Predictions of a model fitted to DFT for known or invented materials.

Compound; Symmetry; Method; Estimated bandgap energy [eV]
beryllium selenide; P63mc; ML-HSE06; 3.98
Sn2Pb6Au5F; C2/c; ML-HSE06; 0.00